ML estimates for possibly hypothetical materials (not first-principles results).

At the ML-HSEsol level, ordered Ga0.5Al0.5Sb (I-42d, #122) shows a static k value of 13.
At the ML-r2SCAN and r2SCAN+rVV10 level, Cd2Cl18Fe2GaMgSc3 (P-1, #2) shows a static k value of 9.